Estimates for ideal, clean interfaces

With estimated r²SCAN+rVV10, we obtain for I4/mcm Ta2Si(211) on Fm-3m NbN(100) a work of separation W_sep of 2.83 J m-2.